Estimates, from a fitted model

Columns: ML-estimated formation energy [eV/atom]; ML-estimated volume per atom [Å^3]
EuLa2O4, -3.59 16.60
CdSi2O5, -2.67 10.29
CaPt0.06Cd0.94, -0.38 28.1
Y5Os2, -0.25 25.7
Pd3Si, -0.62 13.99
La0.98Fe0.85Cu0.15O3, -2.80 12.01
R-3 As0.95P0.05I3, -0.13 40.4
Cr0.2Te0.8, -0.21 28.6
Ba3Sc3P5, -1.43 26.2
TlCl2I, -0.68 32.9
LiHCl2, -1.39 17.96
Sc2(CO3)3, -2.38 12.54
MoWO5, -2.09 13.95
AlSe, -0.98 24.3
InIr3, -0.06 15.42
Sm6SO12, -3.47 14.24
InPt, -0.55 19.33
I4/mmm SrSmFeO4, -2.94 13.31
Ca5Bi3, -0.94 32.2
O9Si2Yb2Zr, -3.54 12.23
VPt1.75Ge0.25, -0.46 14.58
Pmn21 Li3WNO3, -1.96 11.90
In2BrF11, -1.86 15.03
Ge3Ir, -0.11 17.07
Dy2Se3, -2.10 25.4
AgH2N, 0.08 11.26
K4Eu3BrF18, -3.12 15.85
Rb2NaYCl6, -2.45 29.7
Pnnm Sr3.75Ca1.25Ta5O17, -3.30 13.56
Pnma BiS0.07Se0.93Br, -0.53 28.7
Ca6Al5H27, -0.34 10.15
K8SnSe6, -1.25 33.4